We used a machine-learned model to estimate what the named method would give for every value below; these are not calculations or measurements. Some random noise has been added.

If you need the neutral-pair binding energy (positive when the pair is more stable than its separate neutral parts) for Al occupying one Ge site and N at a site normally held by Ge on neighbouring sites in Ge, estimated HSE06 gives 2.0 eV.
We report the estimated HSE06 pair binding energy for substitutional Ta on the Ge site as a nearest neighbour of an interstitial Ag atom in SiGe, ordered as zinc blende (the real alloy is random) (remark: all defects neutral) as 0.85 eV.
For a system consisting of silicon with Sc at an interstitial site sitting right next to a substitutional Co atom, the estimated HSE06 pair stabilization energy (energy saved by combining two neutral defects into a neutral complex) is 1.8 eV.
Question: For a complex of one vacancy and one Al and three Ga on adjoining lattice sites in germanium (remark: all defects neutral), what is the overall binding energy in estimated HSE06? Answer: 2.4 eV.
Result for germanium containing an extra Cl atom between lattice sites attached to a cluster of four As substituted next to a vacancy, estimated HSE06 level, neutral-interstitial binding energy: 1.4 eV.
Here the binding energy (neutral pair relative to its separate neutral parts, positive if bound) for Nb at an interstitial site and Ni at an interstitial site side by side in germanium is given by estimated HSE06 as about 1.17 eV.
The estimated HSE06 neutral-pair binding energy for the first-neighbour pair formed by an extra O atom between lattice sites and an extra Ti atom between lattice sites in silicon is 0.76 eV.
The estimated HSE06 result for the binding energy (cost of moving the two defects far apart, all species neutral) of interstitial C with one S atom in an interstitial position as its nearest neighbour in Ge (Fd-3m) is about 1.16 eV.
We report the estimated HSE06 trapping energy (energy released when the neutral cluster binds one more neutral interstitial) for interstitial H added to a dopant-vacancy complex of composition Bi3V in germanium as 1.81 eV.
